Source of all values: a machine-learned model estimating the named method's output, not calculations or measurements. Some random noise has been added.

Within the ML-estimated HSE06 approximation, the E_bind (> 0 is attractive) for neutral pair from neutral constituents for the N_Si–Auᵢ complex in zinc-blende SiGe (ordered mixed crystal) takes the value about 1.7 eV.
For reference, the ML-estimated r2SCAN segregation energy per dopant atom for a single titanium interstitial at the plane of contact between Bi and Ge (001) (remark: an idealized interface) is about -1.14 eV.
Using ML-estimated HSE06, we find that the neutral-pair binding energy for an adsorbed nickel atom with a vacant Mo site as its nearest neighbour in single-layer MoTe2 is 2.5 eV.
We report the ML-estimated HSE06 binding energy (positive if they attract) (between neutral defects) for the C_i–Pd_i pair in diamond cubic Si (Fd-3m, cubic) as 0.89 eV.
The ML-estimated r2SCAN result for the segregation energy (final minus initial energy as the dopant leaves the semiconductor interior for the best interface site) of the Au_i defect where IrGa (relaxed from COD 1523837) meets Si (110) (remark: an idealized interface) is about -2.4 eV.
At the ML-estimated HSE06 level, the interstitial binding energy (relative to the existing neutral cluster and a distant neutral interstitial, positive if bound) for a single chlorine interstitial added to a vacancy whose nearest neighbours include one S in diamond cubic Si (Fd-3m) is 3.74 eV.
Checked the ML-estimated r2SCAN+rVV10 work of separation (relaxed separated slabs minus the joined interface, per unit area, with the impurity on its preferred side) for In (101) deposited over 13.9 chromium atoms per square nanometre on RuSi (110) (remark: this method has passed no lab check, and failed one on pairs that react) and got about 3.2 J/m2.
In the case of Pd (111) on NbN (001) with hydrogen at a coverage of 0.40 ML trapped beneath the film (remark: this method has passed no lab check, and failed one on pairs that react), the relaxed separation work from ML-estimated r2SCAN+rVV10 is 2.1 J/m2.
We consider the defect in Si made by adding one vanadium atom in an interstitial position to a vacancy whose nearest neighbours include four Bi (remark: all defects neutral), for which the ML-estimated HSE06 interstitial-to-cluster binding energy is 0.84 eV.
With ML-estimated HSE06, the binding energy (positive if they attract) (between neutral defects) for a complex of substitutional Ag and substitutional vanadium in diamond-cubic Ge is 0.6 eV.
The ML-estimated HSE06 data give the binding energy of the complex (energy cost of separating the pair) for neutral defects for an arsenic vacancy adjacent to a tungsten atom occupying an aluminum lattice site in aluminium arsenide as 0.8 eV.
Checked the ML-estimated HSE06 sequential binding energy (energy with which the preformed neutral cluster holds one further neutral interstitial) for one ruthenium atom in an interstitial position held at the dopant-decorated vacancy SiV in diamond-cubic germanium (Fd3̄m, #227) and got 4.9 eV.
